Crystal  Space group  System  Theory  Result
Cs$_3$TaTl$_{12}$Zn$_4$CoNi  P$\bar{1}$  -  ML-r2SCAN meta-GGA  mean sound speed 1.17 km/s
Ag$_4$Al$_3$RhO$_8$  R$\bar{3}$m  -  ML-r2SCAN with spin–orbit coupling  conduction spin splitting 0 meV
Ir$_3$Mg$_2$Ta$_2$  Cmmm  -  ML-r2SCAN meta-GGA  Debye temperature 297 K
Ti$_6$C$_2$OV$_3$  C2/m  -  ML-r2SCAN meta-GGA  plasmonic quality −ε1/ε2 at 633 nm 0.0
Ca2MgTiO5  Ima2  -  ML-r2SCAN with spin–orbit coupling  conduction spin splitting coefficient α 0.047 eV Å
Mg2BN2Cl  Pbca  -  ML-r2SCAN meta-GGA  density 2.3 g/cm³
NH$_4$MnCl$_3$  P1  -  ML-r2SCAN+U+rVV10  longitudinal sound speed 3.9 km/s
CrNi$_2$Cu  P4/mmm  -  ML-r2SCAN meta-GGA  spin polarisation of current 27 %
Cs$_4$Sr$_3$F$_{10}$  Cmce  -  ML-r2SCAN meta-GGA  hole density of states mass 18 m_e
Mg$_3$ScSn$_2$  Ibam  -  ML-r2SCAN meta-GGA  predicted band gap with spin-orbit coupling 0.0 eV
Zr15MnZn12Cu15  P4/mmm  -  ML-r2SCAN meta-GGA  permittivity at 633 nm (ε1) -1
CaPt5In  I-4m2  -  ML-r2SCAN meta-GGA  elastic constant (C66) 74 GPa
SrCuZn$_2$F$_8$  C2  -  ML-r2SCAN meta-GGA  elastic constant (C11) 101 GPa
I-4 Ni3P(100) on Immm RbO(001)  -  -  ML-r2SCAN+rVV10  interface dipole 3.4 eV
Ba$_5$Ra$_6$Na$_2$Ru$_3$O$_{19}$  C2/m  -  ML-r2SCAN meta-GGA  formation energy with spin-orbit coupling -2.4 eV/atom
Sr3NiRu2O9  P-3m1  -  ML-r2SCAN+U  distance to the next conduction band of its spin 0.0 eV
BaY$_3$ZnInCu$_3$  P$\bar{3}$m1  -  ML-r2SCAN meta-GGA  lowest plasma frequency 1.9 eV
Ag$_2$Zn(NO$_3$)$_4$  P$\bar{1}$  -  ML-HSE06 hybrid DFT  predicted least direct gap 4.3 eV
Au$_4$MnSi$_2$S$_7$  C2  -  ML-HSE06 hybrid DFT  birefringence 0.19
Cu3CdS4  P-43m  -  ML-r2SCAN meta-GGA  largest shear d 9 pC/N
Nb$_5$Bi$_4$  P2$_1$  -  ML-r2SCAN meta-GGA  mean sound speed 2.1 km/s
AuCrO$_2$  R$\bar{3}$m  -  ML-r2SCAN+U  highest phonon frequency 708 cm-1
BaAg$_2$ICd  P1  -  ML-r2SCAN meta-GGA  plasmonic quality −ε1/ε2 at 633 nm 0.2
RbKPbO3  C2/c  -  ML-r2SCAN meta-GGA  predicted least direct gap 1.8 eV
AgGe$_2$(AsO$_4$)$_3$  R$\bar{3}$c  -  ML-r2SCAN meta-GGA  electron density of states mass 0.3 m_e
CrPt8Ga2  C2/m  -  ML-r2SCAN meta-GGA  states at the Fermi level 0.8 per eV per atom
C2/c MgGeO3(110) on Pmc21 ScAlN2(110) [wurtzite (10-10)]  -  -  ML-r2SCAN+rVV10  interface dipole 0.6 eV
CaAlBO4  I-4  -  ML-r2SCAN meta-GGA  vibrational free energy (50 K) 96 meV/atom
Sr$_4$PtTi$_2$O$_{10}$  Cmce  evaluated at temperature T = 300 K  ML-r2SCAN meta-GGA  lattice thermal conductivity in 100 nm grains 1.8 W/(m K)
Li2TeS2  R3m  -  ML-r2SCAN+rVV10 and r2SCAN  strongest infrared line 289 cm-1
MgAsVO6  Cm  at 300 K  ML-r2SCAN+U  lattice thermal diffusivity 1.8 mm²/s
Cs$_3$LaLuPO$_7$  P2$_1$/c  -  ML-r2SCAN with spin–orbit coupling  r2SCAN gap with the coupling 3.8 eV